Ba3Dy3Te2AuS in P6/mmm by ML-r2SCAN meta-GGA → cohesive energy with spin-orbit coupling 4.4 eV/atom
In2ZnLa in P4/mmm by ML-r2SCAN meta-GGA → cohesive energy with spin-orbit coupling 2.9 eV/atom
Zr2ScSi4Rh7 in C2/m by ML-r2SCAN meta-GGA → cohesive energy with spin-orbit coupling 6.1 eV/atom
MgSnSb6 in P-6c2 by ML-r2SCAN+rVV10 → cohesive energy with spin-orbit coupling 2.7 eV/atom
Sc4Si9Mo9Ir10 in I4mm by ML-r2SCAN meta-GGA → cohesive energy with spin-orbit coupling 6.1 eV/atom
Y8Sc4Te3Pb9 in Cmcm by ML-r2SCAN+rVV10 → cohesive energy with spin-orbit coupling 4.2 eV/atom
La9Ru4In5 in I4/mmm by ML-r2SCAN meta-GGA → cohesive energy with spin-orbit coupling 4.4 eV/atom
Cs4Rb2Hf3I12Br6 in P1 by ML-r2SCAN+rVV10 → cohesive energy with spin-orbit coupling 3.2 eV/atom
ZrTaZn6 in P4/mmm by ML-r2SCAN meta-GGA → cohesive energy with spin-orbit coupling 2.9 eV/atom
Ca2Mg3AlSn4 in P-4m2 by ML-r2SCAN meta-GGA → cohesive energy with spin-orbit coupling 2.8 eV/atom
Pa3Zr3MnSb2 in P-62m by ML-r2SCAN meta-GGA → cohesive energy with spin-orbit coupling 5.2 eV/atom
K8Fe2Ag4Ge7Te22 in Cmmm by ML-r2SCAN meta-GGA → cohesive energy with spin-orbit coupling 2.8 eV/atom
Ba2Mg4ScInSn in P4/mmm by ML-r2SCAN meta-GGA → cohesive energy with spin-orbit coupling 2.5 eV/atom
Sb3AsSe3 in R-3m by ML-r2SCAN+rVV10 → cohesive energy with spin-orbit coupling 2.9 eV/atom
Ca9Ta2In6Fe3Co in I-4m2 by ML-r2SCAN meta-GGA → cohesive energy with spin-orbit coupling 3.3 eV/atom
SrAl6Cd2Ni5 in Fmmm by ML-r2SCAN meta-GGA → cohesive energy with spin-orbit coupling 3.8 eV/atom